Estimates, from a fitted model

For each compound: ML-estimated Debye characteristic temperature [K]; ML-estimated highest optical phonon frequency [cm⁻¹]; ML-estimated CTE [10⁻⁶/K]
V0.44Se0.56 (Im-3m): 316, 291, 12.7
MoTe1.71Se0.29: 212, 313, 9.6
HoNi2O2: 361, 531, 11.9
Pd1.7Mn0.3Ge: 234, 254, 15.5
Sr2Ti2Sb2O: 243, 482, 14.9
BiSrMnO4 (I4/mmm): 344, 643, 11.8
Be12Ru: 929, 807, 10.6
RhPd2Te2 (P21/m): 216, 223, 13.2
PtAu2Te2: 147, 179, 12.2
GdCo3.17Ni1.83: 341, 313, 11.5
Sr0.25La0.75Sn (Pm-3m): 218, 153, 14.8
Mg2CoFe5C2 (P4/mbm): 434, 659, 11.3
ZrHfSbN3: 383, 648, 7.3
TaNbVIn: 273, 275, 8.2
PrZnGe (P-6m2): 313, 240, 13.6
Co1.32Mn2.68: 438, 302, 13.6
CoNi3C: 380, 644, 10.8
Zr0.8Hf0.2C0.93: 660, 579, 7.0
YAg2Bi2Se2O4: 222, 491, 16.1
Ce2CuB12: 728, 1114, 6.6
V2K2C3 (C2/m): 361, 1085, 16.6
Ta0.95V0.05: 254, 209, 7.0
As3Ru: 388, 314, 8.1
Cs2CdSe2: 131, 179, 24.8